{"compound": "BeBr₃Cs", "space_group": "C2/m", "method": "ML-r²SCAN+rVV10 shifted to the HSE06 gap", "photon energy at which the direct absorption coefficient reaches 10 μm⁻¹ [eV]": 6.90}
{"compound": "AcGaO₅Zr", "space_group": "P23", "method": "ML-r²SCAN shifted to the HSE06 gap", "photon energy at which the direct absorption coefficient reaches 10 μm⁻¹ [eV]": 6.22}
{"compound": "Co₆O₁₂PW", "space_group": "P-62c", "method": "ML-r²SCAN+U shifted to the HSE06 gap", "photon energy at which the direct absorption coefficient reaches 10 μm⁻¹ [eV]": 3.42}
{"compound": "Cl₆PbSrTl₂", "space_group": "R3", "method": "ML-r²SCAN shifted to the HSE06 gap + spin-orbit coupling", "photon energy at which the direct absorption coefficient reaches 10 μm⁻¹ [eV]": 4.30}
{"compound": "C₁₄H₁₄O₂Se", "space_group": "P-1", "method": "ML-r²SCAN+rVV10 shifted to the HSE06 gap", "photon energy at which the direct absorption coefficient reaches 10 μm⁻¹ [eV]": 4.12}
{"compound": "F₈Mg₂NiSr", "space_group": "I-4", "method": "ML-r²SCAN shifted to the HSE06 gap", "photon energy at which the direct absorption coefficient reaches 10 μm⁻¹ [eV]": 8.01}
{"compound": "InO₆TaTi", "space_group": "P-31c", "method": "ML-r²SCAN shifted to the HSE06 gap", "photon energy at which the direct absorption coefficient reaches 10 μm⁻¹ [eV]": 4.93}
{"compound": "Cs₂O₇SrTa₂", "space_group": "I4/mmm", "method": "ML-r²SCAN shifted to the HSE06 gap", "photon energy at which the direct absorption coefficient reaches 10 μm⁻¹ [eV]": 5.30}
{"compound": "Cs₅GeN₃", "space_group": "Pnma", "method": "ML-r²SCAN+rVV10 shifted to the HSE06 gap", "photon energy at which the direct absorption coefficient reaches 10 μm⁻¹ [eV]": 2.80}
{"compound": "BiF₆Ga", "space_group": "P4₁2₁2", "method": "ML-r²SCAN shifted to the HSE06 gap", "photon energy at which the direct absorption coefficient reaches 10 μm⁻¹ [eV]": 6.73}
{"compound": "Br₉GeI₃K₂Na₂Sn₂", "space_group": "Imm2", "method": "ML-r²SCAN+rVV10 shifted to the HSE06 gap", "photon energy at which the direct absorption coefficient reaches 10 μm⁻¹ [eV]": 2.45}
{"compound": "C₄H₁₂CaO₁₀", "space_group": "P-1", "method": "ML-r²SCAN+rVV10 shifted to the HSE06 gap", "photon energy at which the direct absorption coefficient reaches 10 μm⁻¹ [eV]": 7.17}